These calculated values have been blurred a little, so none is exact

1. Y3Al5O12 [Ia-3d], Ni migration by the interstitial mechanism, garnet, charge +2, unpaired electrons: 2: approximate r2SCAN long-range migration barrier (in all three dimensions) 0.8 eV
2. zinc-blende GaSb, interstitial Ar atoms in charge state 0: approximate r2SCAN migration barrier (in all three dimensions) 1.43 eV
3. Ir, N interstitial, fcc: approximate r2SCAN hopping barrier for long-range diffusion (in all three dimensions) 1.7 eV
4. α-Al2O3, complex of the C-on-Al substitution and substitutional Ca on the Al site at nearest-neighbour separation: approximate HSE06 energy of the -2/-3 transition above the valence band top 6.43 eV
5. InGaZnO4 [P2/m], Ga_Zn substitution next to Ga replacing a Zn atom, an ordered alloy: approximate HSE06 binding energy for Ga_Zn(+1) + Ga_Zn(+1) → Ga_Zn–Ga_Zn(+2) -0.66 eV
6. wurtzite GaN, complex of substitutional In on the Ga site and an interstitial Be atom at nearest-neighbour separation: approximate HSE06 binding energy (Fermi level at the conduction band's bottom) 0.44 eV
7. β-Ga2O3, complex of Al at a Ga site and the O vacancy: approximate HSE06 binding energy in the neutral charge state 0.23 eV
8. TiO2 [I41/amd], Ta hopping via vacancies, anatase, on Ti's site, paired with a vacancy of Ti, charge -3: approximate r2SCAN (remark: The r2SCAN search in 96 sites also met a path whose top is at only about 2.3 eV) long-range migration barrier (along [1 0 0]) 2.73 eV
9. monoclinic HfO2 [P21/c], Lu_Hf-Sn_Hf complex: approximate HSE06 transition level above valence band (-1/-3) 4.23 eV
10. wurtzite AlN, Ga_Al-S_N complex: approximate HSE06 +1/0 thermodynamic level (from VBM) 5.13 eV
11. 3C-SiC [F-43m, cubic], vanadium hopping between interstitial positions, neutral, unpaired electrons: 5: approximate HSE06 hybrid DFT (remark: In r2SCAN, at the highest saddle, a mostly filled level lies 0.13 eV above the host's conduction edge, so with that method's gap the defect may not hold this charge there; If the spin changes on the way, to 3 unpaired electrons, the barrier in r2SCAN could be as low as 2.88 eV; If the spin changes on the way, to 3 unpaired electrons, the barrier in HSE06 could be as low as 2.90 eV; If the spin changes on the way, to 1 unpaired electrons, the barrier in r2SCAN in the smaller cell could be as low as 3.09 eV) ΔE_m for 3D migration 3.59 eV
12. cubic BN, empty B lattice site as a nearest neighbour of the N vacancy: approximate HSE06 thermodynamic +1/0 level above the valence band 1.93 eV
13. bixbyite In2O3, 1NN complex of the Zr_In substitutional defect with the O monovacancy: approximate HSE06 binding energy for E_F pinned at the host's own trapped hole's level -1.03 eV
14. HfZrO4 [Pc], first-neighbour pair formed by the Al-on-Zr substitution and Y at a site normally held by Zr, an ordered alloy: approximate HSE06 depth of the 0/-2 level below the CBM 4.08 eV
15. MgO, Cr in interstitial configuration [+3], rock-salt, unpaired electrons: 3: approximate r2SCAN (remark: 1 of the search's elastic bands or relaxations gave no result, which could hide a lower path; In r2SCAN a form with the displaced host atom further from the guest, or the host further rearranged, lies up to 0.8 eV below the lowest compact form) migration barrier (in all three dimensions) 1.97 eV
16. SrTiO3, -1 state of interstitial N atoms, tetragonal: approximate r2SCAN migration barrier (in all three dimensions) 1.21 eV